At the ML-HSE06 with spin–orbit coupling level, the junction between MgS$_{0.875}$Se$_{0.0625}$Te$_{0.0625}$ and In$_{0.1875}$Al$_{0.5625}$Ga$_{0.25}$As (substrate: GaAs(001)) (remark: this method failed a lab check) shows a hole barrier from the first layer into the second of -1.60 eV.